Surrogate-model predictions

Compound & Symmetry & Case & Theory & Result \\
\hline
beta-gallium oxide & C2/m, #12 & Na_Ga–Zr_Ga center & ML-hybrid DFT (HSE06) & binding energy (positive if they attract) (Na_Ga(-2) + Zr_Ga(+1) → Na_Ga–Zr_Ga(-1)) 1.02 eV \\
ordered Hf0.5Zr0.5O2 & Pc, #7 & In_Zr–W_Hf center, ordered alloy & ML-estimated hybrid DFT (HSE06) & binding energy (positive if they attract) (In_Zr(-1) + W_Hf(-4) → In_Zr–W_Hf(-5)) -0.3 eV \\
4H-silicon carbide & - & Mn_i–N_i center & ML-predicted hybrid DFT (HSE06) & binding energy (positive if they attract) (Mn_i(0) + N_i(-1) → Mn_i–N_i(-1)) 1.37 eV \\
alpha-quartz GeO2 & P3121 & F on O's site next to interstitial vanadium (V, which isn't a vacancy) & ML-estimated hybrid DFT (HSE06) & binding energy (positive if they attract) (F_O(-1) + vanadium_i(+1) → F_O–vanadium_i(0)) 1.89 eV \\
wurtzite ZnO & P63mc & Be on Zn's site next to Nb on Zn's site & estimated hybrid DFT (HSE06) & binding energy (positive if they attract) (Be_Zn(0) + Nb_Zn(+2) → Be_Zn–Nb_Zn(+2)) 0.19 eV \\
zinc-blende GaP & F-43m & Ca on Ga's site next to Cd on Ga's site & ML-predicted hybrid DFT (HSE06) & binding energy (positive if they attract) (Ca_Ga(-1) + Cd_Ga(-1) + 2 h⁺ → Ca_Ga–Cd_Ga(0)) 0.11 eV \\
alpha-Al2O3 & R-3c & Hf on Al's site next to Y on Al's site & ML-estimated hybrid DFT (HSE06) & binding energy (positive if they attract) (Hf_Al(+1) + Y_Al(+1) → Hf_Al–Y_Al(+2)) -0.1 eV \\
aluminum nitride & - & Nb_Al–Mn_i center & ML-estimated hybrid DFT (HSE06) & binding energy (positive if they attract) (Nb_Al(0) + Mn_i(0) → Nb_Al–Mn_i(0)) 1.09 eV \\
molybdenite (molybdenum disulfide) & P63/mmc, #194 & N_i–Na_i center & estimated hybrid DFT (HSE06) & binding energy (positive if they attract) (between neutral defects) 1.43 eV \\
monoclinic hafnium oxide & P21/c, #14 & Si_O–V_O center & estimated hybrid DFT (HSE06) & binding energy (positive if they attract) (Si_O(+4) + v_O(+2) → Si_O–v_O(+6)) -0.51 eV \\
InGaZnO4 & P2/m & Si on In's site next to Te on O's site, an ordered alloy & surrogate hybrid DFT (HSE06) & binding energy (positive if they attract) (between neutral defects) 0.51 eV \\
bixbyite indium oxide & - & As_O–N_O center & surrogate hybrid DFT (HSE06) & binding energy (positive if they attract) (As_O(+1) + N_O(+1) → As_O–N_O(+2)) 2.61 eV \\
monoclinic zirconia & P21/c, #14 & K_Zr–N_O center & estimated hybrid DFT (HSE06) & binding energy (positive if they attract) (Fermi level at mid-gap) -0.12 eV \\
2H-tungsten diselenide & P63/mmc, #194 & Ga_W–Se_i center & ML-hybrid DFT (HSE06) & binding energy (positive if they attract) (Ga_W(-1) + Se_i(0) → Ga_W–Se_i(-1)) 0.21 eV \\
tetragonal SrTiO3 & I4/mcm & C on Ti's site next to Sc on Ti's site & estimated hybrid DFT (HSE06) & binding energy (positive if they attract) (between neutral defects) 0.31 eV \\
zincblende Si0.5Ge0.5 & - & pair made of Sb on the Si site and a vanadium interstitial defect, ordered alloy & ML-hybrid DFT (HSE06) & binding energy (positive if they attract) (Sb_Si(+1) + vanadium_i(0) + e⁻ → Sb_Si–vanadium_i(0)) 0.37 eV \\
indium phosphide & - & Cl_P–S_P center & ML-predicted hybrid DFT (HSE06) & binding energy (positive if they attract) (between neutral defects) 0.22 eV \\
silicon & - & P_Si–Co_i center & estimated hybrid DFT (HSE06) & binding energy (positive if they attract) (P_Si(+1) + Co_i(+1) → P_Si–Co_i(+2)) -0.53 eV \\
gallium nitride & - & Ga_i–Li_i center & ML-predicted hybrid DFT (HSE06) & binding energy (positive if they attract) (between neutral defects) 0.39 eV \\
calcium fluoride & Fm-3m, #225 & Se_F–Si_Ca center & ML-hybrid DFT (HSE06) & binding energy (positive if they attract) (between neutral defects) 3.66 eV \\
disilicon dinitride oxide & Cmc21, #36 & Sr_Si–V_Si center & ML-hybrid DFT (HSE06) & binding energy (positive if they attract) (Sr_Si(0) + v_Si(+1) → Sr_Si–v_Si(+1)) 3.56 eV \\
β-silicon nitride & P63/m, #176 & Sr_Si–Ta_Si center & estimated hybrid DFT (HSE06) & binding energy (positive if they attract) (between neutral defects) 3.44 eV \\
alpha-quartz silica & P3221, #154 & Na_Si–F_i center & ML-hybrid DFT (HSE06) & binding energy (positive if they attract) (Na_Si(+1) + F_i(0) → Na_Si–F_i(+1)) 2.22 eV \\
magnesium oxide & - & B_Mg–Zr_Mg center & ML-predicted hybrid DFT (HSE06) & binding energy (positive if they attract) (B_Mg(0) + Zr_Mg(0) → B_Mg–Zr_Mg(0)) 1.56 eV \\
rhombohedral perovskite lanthanum aluminate & - & Sc_La–Cl_i center & estimated hybrid DFT (HSE06) & binding energy (positive if they attract) (Sc_La(+1) + Cl_i(+2) → Sc_La–Cl_i(+3)) 0.75 eV \\
zircon-type hafnium silicate & - & Cd_Si–Ge_Hf center & ML-estimated hybrid DFT (HSE06) & binding energy (positive if they attract) (between neutral defects) 0.91 eV \\
α-tin monoxide & - & P_Sn–Ta_Sn center & ML-predicted hybrid DFT (HSE06) & binding energy (positive if they attract) (between neutral defects) 0.74 eV \\
zinc-blende GaAs & F-43m & Ca on Ga's site next to Mg on Ga's site & ML-hybrid DFT (HSE06) & binding energy (positive if they attract) (Ca_Ga(-1) + Mg_Ga(-1) → Ca_Ga–Mg_Ga(-2)) -0.33 eV \\
wurtzite beryllium oxide & P63mc, #186 & Cl_O–In_Be center & estimated hybrid DFT (HSE06) & binding energy (positive if they attract) (Cl_O(-1) + In_Be(-2) → Cl_O–In_Be(-3)) 1.47 eV \\
zinc selenide & - & S_Se–O_i center & ML-estimated hybrid DFT (HSE06) & binding energy (positive if they attract) (between neutral defects) 0.28 eV \\